Predictions of a model fitted to DFT for possibly hypothetical materials (not simulated directly):

When Na2PtCuSn2 (space group P21/c) is calculated with ML-DFT (r2SCAN), the ωp is 3.84 eV.
We ran ML-DFT (r2SCAN) on Ba₉Zn₂Fe₈Ni₁₃ (space group I4/mmm) and found that its ωp is 1.79 eV.
We ran ML-DFT (r2SCAN) on CrRuIr₆ (space group P4/mmm) and found that its ωp is 6.74 eV.
We ran ML-DFT (r2SCAN) on LaPd₅Si₂ (space group Immm) and found that its ωp is 3.74 eV.